Estimated by a model fitted to DFT

ML-r2SCAN+rVV10 gives a film of NbGe2 (10-11) [P6222] on Pt (111) [Fm-3m] a work of separation of 3.92 J/m². ML-r2SCAN+rVV10 gives a film of TaB2 (10-11) [P6/mmm] on CdCN2 (01-12) [R-3m] (remark: this method failed a lab check: work of separation) a work of separation of 1.08 J/m². ML-r2SCAN+rVV10 predicts that a film of Tl (10-10) [P63/mmc] on TbHg (110) [Pm-3m] has a work of separation of 1.4 J/m². ML-r2SCAN+rVV10 gives a film of AlP (100) [F-43m] on ZnAs2 (100) [P21/c] a work of separation of 0.92 J/m². ML-r2SCAN+rVV10 gives a film of Co2MnSi (110) [Fm-3m] on YCrO3 (001) [Pnma] (remark: this method failed a lab check: work of separation) a work of separation of 1.8 J/m². ML-r2SCAN+rVV10 gives a film of BAs (100) [F-43m] on Li2AgSb (100) [F-43m] a work of separation of 1.3 J/m². ML-r2SCAN+rVV10 predicts that a film of WTe2 (001) [Pmn21] on Sb2Te2Se (0001) [R-3m] (remark: this method failed a lab check: work of separation) has a work of separation of 0.27 J/m². ML-r2SCAN+rVV10 gives a film of W (100) [Im-3m] on BP (110) [F-43m] (remark: this method failed a lab check: work of separation) a work of separation of 4.13 J/m². ML-r2SCAN+rVV10 gives a film of Pd4S (100) [P-421c] on CaTiO3 (010) [Pnma] (remark: this method failed a lab check: work of separation) a work of separation of 1.45 J/m². ML-r2SCAN+rVV10 predicts that a film of SrMg2Sb2 (0001) [P-3m1] on TlSe (100) [I4/mcm] has a work of separation of 0.56 J/m². ML-r2SCAN+rVV10 predicts that a film of BP (110) [F-43m] on Xe (100) [Fm-3m] has a work of separation of 0.16 J/m². ML-r2SCAN+rVV10 gives a film of TiSi (110) [Pnma] on ZrAl3 (001) [I4/mmm] a work of separation of 2.42 J/m².